Assume the ML-estimated volume per atom of NpCuPSe2 is 21 Å³/atom.